Machine-learning estimates, not calculations

{"formula": "rutile GeO2", "case": "one As atom in place of a host O atom as a nearest neighbour of the C-on-O substitution", "xc": "ML-HSE06", "association energy for As_O(0) + C_O(0) → As_O–C_O(0) [eV]": 2.14}
{"formula": "cubic Sc2O3", "sg": "Ia-3", "case": "complex of La in place of one Sc atom and a Li atom at an interstitial site", "xc": "ML-HSE06", "pair binding energy (La_Sc(0) + Li_i(+1) → La_Sc–Li_i(+1)) [eV]": 0.06}
{"formula": "zinc-blende ZnSe", "case": "Si on Zn's site next to interstitial N", "xc": "ML-HSE06", "binding energy (positive if they attract) (between neutral defects) [eV]": 2.21}
{"formula": "zinc-blende SiGe", "case": "complex of a Cr_i interstitial and a Mn_i interstitial, an ordered alloy", "xc": "estimated HSE06", "remark": "shallow levels aren't counted", "thermodynamic charge transition level (+1/0) from the valence band [eV]": 0.92}
{"formula": "3C-SiC", "case": "S-on-C substitution next to an extra Cr atom between lattice sites", "xc": "ML-HSE06", "remark": "shallow levels aren't counted", "ε(+4/+3) above the valence band maximum [eV]": 0.21}
{"formula": "β-Si3N4", "sg": "P63/m", "case": "aluminum atom occupying a silicon site next to an aluminum atom occupying a silicon site", "xc": "estimated HSE06", "charge-neutral pair binding energy [eV]": 0.31}
{"formula": "InGaZnO4", "sg": "P2/m", "case": "substitutional B on the In sublattice paired with substitutional Y on the In sublattice, an ordered alloy", "xc": "estimated HSE06", "remark": "shallow levels aren't counted", "transition level above valence band (+1/0) [eV]": 0.47}
{"formula": "In0.5Ga0.5As, with In and Ga in alternate (001) planes (the real alloy is mostly random)", "case": "complex of the Cr interstitial and Hf at a site normally held by In at nearest-neighbour separation", "xc": "ML-predicted HSE06", "binding energy associated with Hf_In(+1) + Cr_i(+1) + e⁻ → Hf_In–Cr_i(+1) [eV]": -0.06}